# ML estimates for real and hypothetical materials (not calculations)

Fm-3m K2S(111) on F-43m BeS(100) / ML-r2SCAN+rVV10 with HSE06 band edges / valence band offset E_v(K2S) − E_v(BeS): 0.10 eV
NbVNi (Amm2) / ML-r²SCAN / B_0: 206 GPa